Machine-learning estimates, not calculations

crystal  functional  remark  work of separation [J/m²]
hexagonal WS$_{2}$(0001)/tetragonal ScVO$_{4}$(101) stack  surrogate r²SCAN+rVV10  -  0.38
orthorhombic CoB(001)/cubic Na(100) stack  surrogate r²SCAN+rVV10  -  1.59
cubic YAg(110)/TiSi$_{2}$(021) (Cmcm) stack  surrogate r²SCAN+rVV10  -  2.79
tetragonal Ir$_{3}$Si(001)/cubic Cu$_{3}$VS$_{4}$(110) stack  surrogate r²SCAN+rVV10  this method failed a lab check: work of separation  1.86
orthorhombic ScGe(010)/SiO$_{2}$(100) (P4$_{1}$2$_{1}$2) stack  surrogate r²SCAN+rVV10  this method failed a lab check: work of separation  2.36
rhombohedral YOF(0001)/cubic Xe(111) stack  surrogate r²SCAN+rVV10  -  0.17
Pnma Ir3Si4(100) on I41md NbAs(101)  surrogate r²SCAN+rVV10  -  2.61
hexagonal Y$_{5}$Ge$_{3}$(0001)/hexagonal WC(10$\bar{1}$0) stack  surrogate r²SCAN+rVV10  -  2.93
cubic ScNi$_{2}$(100)/tetragonal VNi$_{3}$(001) stack  surrogate r²SCAN+rVV10  -  4.81
cubic Rh(111)/tetragonal LaOBr(001) stack  surrogate r²SCAN+rVV10  this method failed a lab check: work of separation  0.52
orthorhombic RuB$_{2}$(001)/cubic ZnS(110) stack  surrogate r²SCAN+rVV10  this method failed a lab check: work of separation  1.48
tetragonal TaO$_{2}$(110)/tetragonal Zr$_{5}$Te$_{4}$(100) stack  surrogate r²SCAN+rVV10  -  0.58
I-42d CdSiAs2(110) on Fm-3m Na2Se(111)  surrogate r²SCAN+rVV10  -  0.28
cubic Ni(110)/tetragonal MoO$_{2}$(101) stack  surrogate r²SCAN+rVV10  -  2.25
rhombohedral Pt$_{3}$Te$_{4}$(0001)/cubic ZnAl$_{2}$S$_{4}$(111) stack  surrogate r²SCAN+rVV10  this method failed a lab check: work of separation  0.72
cubic Li(100)/hexagonal VP(10$\bar{1}$0) stack  surrogate r²SCAN+rVV10  -  2
cubic ThP(100)/cubic C(100) stack  surrogate r²SCAN+rVV10  this method failed a lab check: work of separation  3.12
Al-terminated 312 MAX-structured Ti$_{3}$AlC$_{2}$(0001) covered by Ni(001)  surrogate r²SCAN+rVV10  this method has passed no lab check, and failed one on pairs that react  4.55
Pm-3m ThTe(100) on Pnma SrRuO3(010)  surrogate r²SCAN+rVV10  -  6.5
MnP-structured NiSi(011) covered by Pb(111)  surrogate r²SCAN+rVV10  this method has passed no lab check, and failed one on pairs that react  1.47
Al3Sc(111) on CaCO3(10−14) (calcite structure)  surrogate r²SCAN+rVV10  this method failed a lab check: a work of adhesion's change between two substrates  0.71
P-3m1 Ag2F(01-11) on Pnma PtSi(100)  surrogate r²SCAN+rVV10  -  2
trigonal Ti$_{2}$O(10$\bar{1}$0)/monoclinic GdTaO$_{4}$(001) stack  surrogate r²SCAN+rVV10  this method failed a lab check: work of separation  2.7
orthorhombic ZrSi(010)/orthorhombic SrSn(001) stack  surrogate r²SCAN+rVV10  -  1.25
P-3m1 Ta2C(01-11) on P63/mmc Ti2AlN(10-10)  surrogate r²SCAN+rVV10  -  2.21
tetragonal NiF$_{2}$(101)/TiO$_{2}$(101) (I4$_{1}$/amd) stack  surrogate r²SCAN+rVV10  -  0.76
fluorite-structured CoSi$_{2}$(111) covered by Ga(010)  surrogate r²SCAN+rVV10  this method has passed no lab check, and failed one on pairs that react  2.57
cubic LaMg(100)/cubic PtAs$_{2}$(100) stack  surrogate r²SCAN+rVV10  this method failed a lab check: work of separation  2.66
hexagonal AlB$_{2}$(10$\bar{1}$1)/monoclinic Ir$_{4}$Si$_{5}$(100) stack  surrogate r²SCAN+rVV10  -  2.38
P63/mcm Zr5Ge3(0001) on P-3m1 Ge2As2Te5(0001)  surrogate r²SCAN+rVV10  this method failed a lab check: work of separation  2.53
cubic V(110)/tetragonal NbBO$_{4}$(100) stack  surrogate r²SCAN+rVV10  this method failed a lab check: work of separation  3.06
tetragonal NbTe$_{4}$(111)/cubic ScPt(111) stack  surrogate r²SCAN+rVV10  -  2.25